According to ML-r²SCAN with hybrid band edges, the P0.5Sc0.5O0.91N0.39/GaN heterojunction (remark: a learned potential made the glass; this method failed a lab check) has a conduction band offset (CBO, P0.5Sc0.5O0.91N0.39 relative to GaN) of 2.6 eV.
According to ML-r2SCAN meta-GGA, potassium in molybdenum at 600 K has a Gibbs energy of GB segregation of -2.3 eV.